{"compound": "La3NTe3", "space_group": "P21/c", "method": "ML-hybrid DFT (HSE06)", "predicted band gap [eV]": 1.9}
{"compound": "Au3Pt2", "space_group": "I4/mmm", "method": "ML-hybrid DFT (HSE06)", "predicted band gap [eV]": 0.0}
{"compound": "LiTlMg2Te4", "space_group": "I-42m", "method": "ML-hybrid DFT (HSE06)", "predicted band gap [eV]": 1.8}
{"compound": "SnB2Pt15Se16S2", "space_group": "C2/c", "method": "ML-hybrid DFT (HSE06)", "predicted band gap [eV]": 1.0}
{"compound": "In3AlTi2S10", "space_group": "P2", "method": "ML-hybrid DFT (HSE06)", "predicted band gap [eV]": 1.6}
{"compound": "LiMgAl3F12", "space_group": "P21/c", "method": "ML-hybrid DFT (HSE06)", "predicted band gap [eV]": 9.9}
{"compound": "I14H20ClIrO2S", "space_group": "P-1", "method": "ML-hybrid DFT (HSE06)", "predicted band gap [eV]": 1.9}
{"compound": "LiSb7F37", "space_group": "P213", "method": "ML-DD-r2SCANH with spin-orbit coupling", "predicted band gap [eV]": 8.5}